Estimated by a model fitted to DFT

At the surrogate hybrid DFT (HSE06) level, the Br_O-Mn_i complex in α-Al2O3 (#167) shows a binding energy Eb (positive if bound) for Br_O⁺¹ + Mn_i⁺³ ⇌ (Br_O-Mn_i)⁺⁴ of -0.93 eV.
At the ML-estimated hybrid DFT (HSE06) level, the C_Si-Na_i complex in β-Si3N4 (#176) shows a binding energy Eb (positive if bound) for C_Si⁻¹ + Na_i⁺¹ ⇌ (C_Si-Na_i)⁰ of 1.9 eV.